# Properties predicted by machine learning

Calculations on Sr4OS3 (Pm-3m) with ML-r2SCAN+rVV10 yield a modulus of hydrostatic compression of 58 GPa.
With ML-r2SCAN meta-GGA, we obtain for Al$_{9}$Ni$_{2}$Sr (P6/mmm) a modulus of hydrostatic compression of 87 GPa.